Machine-learning estimates, not calculations

## BaCO₃(001) (Pnma) on BaAu₂O₄(100) (I4₁/a)
estimated r2SCAN+rVV10 results
work of separation: 0.8 J/m²

## R-3m PtCoO2(01-12) on P4/mbm V3B2(110)
estimated r2SCAN+rVV10 results
work of separation: 4.64 J/m²

## Pnma Sb2S3(101) on Pm-3m SrTiO3(110)
estimated r2SCAN+rVV10 results
work of separation: 0.6 J/m²

## P213 PdGa(110) on Fm-3m PaAs(100)
estimated r2SCAN+rVV10 results
work of separation: 2.25 J/m²

## Bi₂GeO₅(100) (Cmc2₁) on Si₃Ge(112) (P4̄m2) [diamond structure (110)]
estimated r2SCAN+rVV10 results
work of separation: 2.25 J/m²

## P-3m1 Ta2C(01-11) on Fm-3m Al(110)
estimated r2SCAN+rVV10 results
work of separation: 3.13 J/m²

## CsPbCl₃(100) (Pm3̄m) on Nd₂O₂Se(011̄1) (P3̄m1)
estimated r2SCAN+rVV10 results
work of separation: 0.62 J/m²

## Ta(100) (Im3̄m) on VRh₃(100) (Pm3̄m)
estimated r2SCAN+rVV10 results
work of separation: 5.01 J/m²

## Pt(110) (Fm3̄m) on WC(101̄0) (P6̄m2)
estimated r2SCAN+rVV10 results
work of separation: 4.83 J/m²

## Pm-3m TbZn(110) on Fd-3m LuIr2(100)
estimated r2SCAN+rVV10 results
work of separation: 3.61 J/m²

## F-43m NiMnSb(111) on P2/c InTaO4(010)
estimated r2SCAN+rVV10 results
remark: this method failed a lab check: work of separation
work of separation: 2.02 J/m²

## Nb₅Si₃(101) (I4/mcm) on Ti₃Ge(101) (I4̄)
estimated r2SCAN+rVV10 results
work of separation: 4.34 J/m²